Machine-learning estimates, not calculations

ML-HSE06 hybrid DFT gives the (Zr_Hf + P_O) complex in monoclinic hafnium oxide an association energy (P_O••••• + Zr_Hf× -> (P_O–Zr_Hf)•••••, energy released on pairing) of 0.07 eV.
surrogate r2SCAN meta-GGA gives diffusion of interstitial Hf in germanium (Fd3̄m, #227) (diamond-cubic, singly positive) a migration barrier of 1.81 eV.
estimated HSE06 hybrid DFT predicts that the (v_O + Sr_Ga) complex in IGZO (P2/m, #10) (alloy in an ordered configuration) (remark: shallow levels aren't counted) has an E(+/-) - E_VBM of 2.92 eV.
surrogate HSE06 hybrid DFT gives vacancy-assisted diffusion of substitutional In on Si sites in silicon carbide (F4̄3m, #216) (3C, doubly negative) a migration barrier of 4.19 eV.
estimated HSE06 hybrid DFT predicts that Be on Hf's site next to W on Zr's site in HfZrO4 (Pc) (an ordered alloy) has an association energy (Be_Hf′′ + W_Zr× -> (Be_Hf–W_Zr)′′, energy released on pairing) of 0.2 eV.
surrogate HSE06 hybrid DFT predicts that the (N_O + Lu_Al) complex in alpha-alumina (R3̄c, #167) has an association energy (EF at midgap, energy released on pairing) of -0.2 eV.
ML-predicted HSE06 hybrid DFT gives the (W_Ga + F_N) complex in α-gallium nitride (remark: shallow levels aren't counted) an E(4+/3+) - E_VBM of 0.88 eV.
ML-estimated r2SCAN meta-GGA gives diffusion of interstitial As in carbon (Fd3̄m, #227) (diamond-cubic, singly negative) a migration barrier of 5.13 eV.
surrogate HSE06 hybrid DFT predicts that the (C_Zr + C_O) complex in monoclinic zirconia has an association energy (EF at the CBM, energy released on pairing) of 0.39 eV.
surrogate HSE06 hybrid DFT predicts that the (Y_Si + Fe_Si) complex in alpha-quartz silica has an association energy (EF at the VBM, energy released on pairing) of 0.31 eV.